According to ML-r²SCAN with HSE06 band edges, CaSi on AlN(0001) (remark: this method failed a lab check) has an electron injection barrier of 1.6 eV.
According to ML-r2SCAN, YB2 (space group P6/mmm) has an average linear thermal expansion coefficient at 300 K of 7 ppm/°C.
According to ML-r²SCAN with HSE06 band edges, TiRh3 on 4H-SiC(0001) (remark: this method failed a lab check) has an electron injection barrier of 1.5 eV.
At the ML-r2SCAN level, Ba2Th2N2OF (space group #157) shows an E_f of -2.2 eV/atom.